{"compound": "amorphous SiO2/HfO2 with an oxide layer of Bi, at 3.6×10¹⁴ cations/cm²", "method": "ML-r2SCAN", "remark": "a learned potential made the glass; this method failed a lab check; the HfO2 is largely crystalline", "V_th shift [V]": -0.719}
{"compound": "trigonal NiAsO3", "space_group": "P-31m", "system": "at 300 K", "method": "ML-r²SCAN+U", "lattice thermal conductivity κ_pure of isotopically pure material [W/(m·K)]": 18.5}
{"compound": "orthorhombic SrLaON", "space_group": "Pca2_1", "method": "ML-HSE06", "estimated band gap [eV]": 2.25}
{"compound": "fcc copper", "system": "dilute W impurity", "method": "ML-r2SCAN", "E_sol relative to the pure solute element [eV]": 2.58}
{"compound": "BiSb on amorphous SiO2", "method": "ML-r2SCAN", "remark": "a learned potential made the glass", "work of adhesion W_ad for rigid separation [J m⁻²]": 0.07}
{"compound": "interface of AlGaSb (Al fraction 0.6875) with Cd0.375Mg0.625Se0.8125Te0.1875 (substrate: GaSb(001))", "method": "ML-HSE06 + SOC", "remark": "this method failed a lab check", "barrier height for holes going from Al0.6875Ga0.3125Sb to Cd0.375Mg0.625Se0.8125Te0.1875 [eV]": 1.51}
{"compound": "orthorhombic CaZrSi4O11", "space_group": "Pna2_1", "method": "ML-HSE06", "high-frequency dielectric constant": 2.57}
{"compound": "NbRh on an AlP(110) substrate", "method": "ML-r²SCAN with HSE06 band edges", "remark": "this method failed a lab check", "n-type SBH [eV]": 0.69}
{"compound": "monoclinic TlNiZr3O8", "space_group": "Cc", "method": "ML-r²SCAN+U", "effective mass of electrons [m₀]": 5.2}
{"compound": "tetragonal Ba2InPaO6(121) slab", "space_group": "I4/m", "system": "from the bulk band edges", "method": "ML-r2SCAN", "IP [eV]": 6.00}
{"compound": "BaMgSc2AlInO8", "space_group": "Cm", "method": "ML-r2SCAN", "high-frequency dielectric constant": 3.84}
{"compound": "rhombohedral ordered ZnTe0.5Se0.5", "space_group": "R3m", "system": "vanadium atom occupying a tellurium lattice site", "method": "an ML model of the study of a defect (r²SCAN+rVV10, against HSE06's band edges, with one trapped carrier's self-interaction removed)", "remark": "further charges may be stable", "defect formation energy E_f (E_F at midgap, most favorable chemical potentials) [eV]": 2.01}
{"compound": "trigonal RaLa4Ti4O15", "space_group": "P-3c1", "method": "ML-r2SCAN", "ε(0)": 84}
{"compound": "hexagonal BaPb3O4", "space_group": "P-62c", "method": "ML-r2SCAN", "average lattice thermal conductivity κ_L at 300 K without isotope scattering (Boltzmann transport equation, r2SCAN) [W/(m·K)]": 1.67}
{"compound": "orthorhombic WSiTe", "space_group": "Pca2_1", "method": "ML-r2SCAN", "Drude plasma energy ħΩ_p [eV]": 2.16}
{"compound": "monoclinic MnBeSiO4", "space_group": "C2/m", "method": "ML-r²SCAN+rVV10", "shear modulus [GPa]": 65}